Estimated by a model fitted to DFT

At the ML-estimated r2SCAN+rVV10 level, P21/c Ba2TiO4(10-1) on Fd-3m Ca2Nb2O7(110) shows a work of separation of 1.13 J/m².